Machine-learning estimates for possibly hypothetical materials (not first-principles results)

When LaSeCl [Pnma] (at 300 K) is calculated with ML-r2SCAN+rVV10, the phonon thermal conductivity parallel to c is 2.4 W/mK.
When hexagonal LaO₃Y [P6₃cm, #185] (calculated at 300 K) is calculated with ML-r²SCAN, the phonon thermal conductivity parallel to c is 8 W/mK.